Compound & Theory & Remark & W_ad (capped at 2γ_metal) [J/m^2] \\
\hline
AgMg(110) on a W-terminated W2B(001) substrate & ML-r²SCAN+rVV10 & this method failed a lab check & 2.17 \\
Ir(111) on a LaB6(111) substrate & ML-r²SCAN+rVV10 & this method failed a lab check & 2.82 \\
Al(111) on LiYF4(101) (scheelite structure) & ML-r²SCAN+rVV10 & this method failed a lab check & 0.377 \\
Bi(0001) on a La-terminated La2SiO5(010) substrate & ML-r²SCAN+rVV10 & this method failed a lab check & 0.370 \\